Estimated by a model fitted to DFT

NbC(100)/WSe₂(0001) by surrogate r2SCAN+rVV10 (remark: this method failed a lab check: work of separation) => work of interfacial separation 0.61 J/m2
Cs₂S₃(010)/Si(110) by surrogate r2SCAN+rVV10 => work of interfacial separation 0.5 J/m2